| crystal | functional | remark | Φm,eff [eV] |
|---|---|---|---|
| crystalline Ni3Al/amorphous ZrO2 | ML-r2SCAN | a learned potential made the glass; this method failed a lab check | 4.25 |